Q: What does ML-r²SCAN give for Eu2BN2I (space group R-3m, No. 166)?
A: The valence-band separation E_v1 − E_v2 within the VBM spin channel is 0.000 eV.